Learned estimates of DFT results for known or invented materials (not first-principles results):

Y3HfZr4Ga4Ge12 in Amm2 by ML-DFT (r2SCAN) → resistivity times mean free path along best axis 19.2 ×10⁻¹⁶ Ω m²
RbBaNbS4 in Pnma by ML-r²SCAN+rVV10 → distance to the next conduction band 0.01 eV
Ta4N5 (100)/Y2O3 (110) by ML-r²SCAN+rVV10 → interface dipole 1.87 eV
Ti4Mn2SnBi4O18 in P4322 by ML-r²SCAN+U and HSE06 → highest polar longitudinal frequency 805 cm-1